Task: estimate the ML-r2SCAN+rVV10 and r2SCAN result for Cd$_5$Te$_4$S in P3m1.
Answer: largest shear thickness coupling k2 1.6 %

Task: estimate the ML-r2SCAN+rVV10 and HSE06 result for Mg4MnS4O in I-4.
Answer: largest shear thickness coupling k2 5.4 %

Task: estimate the ML-r2SCAN+U and HSE06 result for CaTi4O8 in P1.
Answer: largest shear thickness coupling k2 8.8 %

Task: estimate the ML-r2SCAN+U and HSE06 result for MgMnNiPb$_2$F$_{10}$ in Imm2.
Answer: largest shear thickness coupling k2 3.0 %

Task: estimate the ML-r²SCAN result for GaBN$_2$ in Pm.
Answer: largest shear thickness coupling k2 3.1 %

Task: estimate the ML-r2SCAN+rVV10 and r2SCAN result for SnAs$_2$Se$_3$S$_3$ in R3.
Answer: largest shear thickness coupling k2 0.8 %

Q: What does ML-r2SCAN+rVV10 and r2SCAN give for germanium disulfide in I$\bar{4}$2d?
A: The largest shear thickness coupling k2 is 0.7 %.

Task: estimate the ML-r2SCAN+rVV10 and r2SCAN result for AgBiGeSe$_4$ in I$\bar{4}$.
Answer: largest shear thickness coupling k2 9.9 %